1. Fm-3m TiN(100) on Aea2 Si2CN4(100): ML-r2SCAN+rVV10 with HSE06 band edges (remark: this method failed a lab check) electron barrier 3.02 eV